Calculated results with some random noise added

Si, V_Si–C_Si by approximate HSE06 -> trap level Et − Ev (0/-) 0.87 eV
4H-SiC (space group P63mc), C on Si's site next to interstitial H by approximate HSE06 -> binding energy Eb ((C_Si-H_i)^• from C_Si^× + H_i^•, > 0 is attractive) 1.55 eV
monoclinic HfO2 (space group P2_1/c), V_O–Lu_Hf by approximate HSE06 -> trap level Et − Ev (0/-) 4.45 eV
alpha-Al2O3, La_Al–Ge_Al by approximate HSE06 (remark: some electrons of Ge_Al–La_Al(-3) may be the host's own) -> trap level Et − Ev (-/3-) 7.07 eV
GaN, Sn_i migration, 2+ charge state by approximate HSE06 -> migration energy in the (0 0 1) plane 1.76 eV
β-Ga2O3 (space group C2/m), V_O–Al_Ga by approximate HSE06 -> binding energy Eb ((Al_Ga-V_O)^× from Al_Ga^× + V_O^×, > 0 is attractive) 0.4 eV